- (102) Be₇Nb₁₅RhO₄₆ surface (space group I-42m, #121): ML-r2SCAN meta-GGA γ_surf 1.13 J m-2